Note: every value here is a machine-learned estimate of the named method's result; none was calculated or measured. Some random noise has been added.

According to surrogate r2SCAN+rVV10, the relaxed separation energy per unit area for the copper(001)/Al-terminated vanadium aluminum carbide (0001) (211 MAX type) interface after the addition of a sheet density of 5.0e14 P atoms per cm² (remark: this method has passed no lab check, and failed one on pairs that react) equals 1.9 J m-2.
In the surrogate r2SCAN+rVV10 description of an overlayer of magnesium(0001) on niobium carbide (001) (rock salt type) with a sheet density of 4.5e14 F atoms per cm² at the buried interface (remark: this method has passed no lab check, and failed one on pairs that react), the relaxed separation energy per unit area is 1.4 J m-2.
We consider an interface holding 1.0e15 atoms/cm² of B between molybdenum(110) and V-terminated SrVO$_{3}$(001) (cubic perovskite type) (remark: this method has passed no lab check, and failed one on pairs that react), for which the surrogate r2SCAN+rVV10 relaxed work of separation is 1.8 J m-2.
For the interfacial work of separation (both surfaces relaxed, impurity retained by the one that binds it more strongly) for silver(001) on zirconia(001) (tetragonal zirconia structure) with C at an areal density of 6.2 nm^-2 trapped beneath the film (remark: this method failed a lab check: a work of adhesion's change between two substrates), the surrogate r2SCAN+rVV10 value is about 0.5 J m-2.
Checked the surrogate r2SCAN+rVV10 relaxed adhesion energy (work per area to split the interface, minimized over which surface keeps the impurity) for an overlayer of tin(100) on osmium diboride (210) (ruthenium diboride type) with 2.5e14 atoms/cm² of O at the buried interface (remark: this method has passed no lab check, and failed one on pairs that react) and got 1.6 J m-2.
Here the impurity-modified work of separation for the iridium(111)/B-terminated titanium diboride (0001) (aluminium diboride type) stack with an amount of B equivalent to 0.56 ML between the layers (remark: not checked against measurements) is given by surrogate r²SCAN as about 3.1 J m-2.
For the interfacial work of separation for the tin(100)/lanthanum gallate (120) (orthorhombic perovskite type) junction incorporating 1/2 ML of S (remark: not checked against measurements), the surrogate r²SCAN value is 0.53 J m-2.
For copper(111) on hafnium oxide ($\bar{1}$11) (baddeleyite structure) with 10.3 atoms/nm² of H where the two meet (remark: not checked against measurements), the relaxed interfacial work of separation at the surrogate r²SCAN level of theory is 0.5 J m-2.
